## Sc₂TeSe₂ [No. 160], neutral missing Se atom, Se-rich conditions
ML-r²SCAN results
E_f: 3.9 eV

## In₈As₇N [No. 216], neutral missing As atom, As-rich conditions
ML-r2SCAN+rVV10 results
E_f: 1.5 eV

## HgB₄As₄S [No. 82], neutral missing Hg atom, Hg-rich conditions
ML-r2SCAN+rVV10 results
E_f: 1.3 eV

## Sc₃AgN [No. 63], neutral missing N atom, N-rich conditions
ML-r²SCAN results
E_f: 4.6 eV

## LaIrGe₂ [No. 63], neutral missing Ir atom, Ir-rich conditions
ML-r²SCAN results
E_f: 1.9 eV

## KTcO3 [Pm-3m], neutral Tc vacancy, Tc-rich
ML-r²SCAN results
E_f: 3.8 eV

## Ga₂RuO₆ [No. 136], neutral missing O atom, O-rich conditions
ML-r2SCAN+rVV10 results
E_f: 1.3 eV

## Ta₃S [No. 121], neutral missing Ta atom, Ta-rich conditions
ML-r²SCAN results
E_f: 1.8 eV

## BaBe₇O₈ [No. 132], neutral missing O atom, O-rich conditions
ML-r²SCAN results
E_f: 7.3 eV

## SrCo₄P₃ [No. 129], neutral missing Sr atom, Sr-rich conditions
ML-r²SCAN results
E_f: 2.9 eV

## Fe₈Zn₅B₄ [No. 65], neutral missing B atom, B-rich conditions
ML-r²SCAN results
E_f: 1.3 eV

## La3CAs [Cmcm], neutral As vacancy, As-rich
ML-r²SCAN results
E_f: 4.1 eV